Learned estimates of DFT results for possibly hypothetical materials (not calculations):

When the (201) surface of Ti4NbMg3 (P4/mmm) is calculated with ML-DFT (r2SCAN), the work function is 3.9 eV.
When BeGa2SiN4 (No. 82) is calculated with ML-hybrid DFT (HSE06), the predicted band gap is 4.7 eV.
When amorphous P-Te-Ge (37 at.% Te and 14 at.% Ge, balance P) is calculated with ML-r²SCAN with HSE06's shift (remark: a learned potential made the glass; this method failed a lab check), the predicted Tauc gap is 0.6 eV.
We ran ML-r²SCAN+rVV10 with HSE06 band edges on a film of rhombohedral GaF3(0001) on trigonal Li2CeP2(0001), fit 2 and found that its valence offset (film less substrate) is -6.1 eV.
We ran ML-DFT (r2SCAN) on crystalline W3Al on amorphous ZrO2 (remark: a learned potential made the glass) and found that its unrelaxed work of separation is 3.1 J/m².
When Y6InGa2 (No. 71) is calculated with ML-DFT (r2SCAN), the bulk modulus is 56 GPa.
When N migration by the vacancy mechanism in NiN2 (P-3m1) (charge: -2, path: the easiest) is calculated with ML-r²SCAN+U+rVV10 on a learned potential's paths, the migration barrier is 1.1 eV.
We ran ML-hybrid DFT (HSE06) on LaGd3TlVO9 (P-1) and found that its electronic permittivity is 4.1.